Estimated by a model fitted to DFT

| compound | theory | remark | result |
|---|---|---|---|
| Mo₂N(001)/PtSn(101̄1) interface | ML-estimated r2SCAN+rVV10 | - | interface separation energy 2.81 J/m^2 |
| PdGa(100)/PdCoO₂(011̄5) interface | ML-estimated r2SCAN+rVV10 | - | interface separation energy 2.53 J/m^2 |
| Al₃Sc(111)–Si-terminated W5Si3-type Mo₅Si₃(110) interface | ML-estimated r2SCAN+rVV10 | this method has passed no lab check, and failed one on pairs that react | work of interfacial separation per unit area 2.42 J/m^2 |
| CuZn(110) on OsO2(110) (rutile structure) | ML-estimated r2SCAN+rVV10 | this method has passed no lab check, and failed one on pairs that react | work of interfacial separation per unit area 1.95 J/m^2 |